Estimates for ideal, clean interfaces

When cubic TaIr3(100) grown on cubic TaN(100) is calculated with ML-predicted r2SCAN+rVV10, the work of separation is 4.3 J/m². When Cmcm Pd3S(110) on P63/mmc Cd(0001) is calculated with ML-predicted r2SCAN+rVV10, the work of separation is 2.2 J/m². We ran ML-predicted r2SCAN+rVV10 on tetragonal ZrH2(101) grown on monazite-type LaVO4(001) (remark: this method failed a lab check: work of separation) and found that its work of separation is 1 J/m². We ran ML-predicted r2SCAN+rVV10 on cubic BaMoO3(100) grown on orthorhombic Sb2S3(100) (remark: this method failed a lab check: work of separation) and found that its work of separation is 0.9 J/m². When orthorhombic FeB(001) grown on cubic Cu3Au(111) is calculated with ML-predicted r2SCAN+rVV10, the work of separation is 2.7 J/m². When AuCu3-type TmIn3(111) grown on hexagonal K3Bi(10-10) is calculated with ML-predicted r2SCAN+rVV10 (remark: this method failed a lab check: work of separation), the work of separation is 0.7 J/m². When cubic Mo3Si(100) grown on SiO2(001) (P41212) is calculated with ML-predicted r2SCAN+rVV10 (remark: this method failed a lab check: work of separation), the work of separation is 3 J/m². We ran ML-predicted r2SCAN+rVV10 on β-PbF2(110) grown on spinel Mg2GeO4(110) and found that its work of separation is 1.3 J/m².